ML estimates for real and hypothetical materials:

crystal; symmetry; case; functional; remark; result
Sn2(SO4)3; P-1; Cl on O's site, in the growth that favours it most; ML-r2SCAN+rVV10 with HSE06 band edges; further charges may be stable; midgap formation energy 1.88 eV
Ba2CaBi2; Cmc21; interstitial Bi, in the growth that favours it most; ML-r2SCAN+rVV10 with HSE06 band edges; further charges may be stable; midgap formation energy 1.57 eV
ordered In0.25Al0.75N; #8; point defect Mn_In; an ML model of the study of a defect (r2SCAN, against HSE06's band edges); further charges may be stable; E_form (mid-gap Fermi level, growth conditions favoring the defect) 0.10 eV
SnNbO4; #8; point defect Ni_i; an ML model of the study of a defect (r2SCAN, against HSE06's band edges); further charges may be stable; E_form (mid-gap Fermi level, growth conditions favoring the defect) 0.94 eV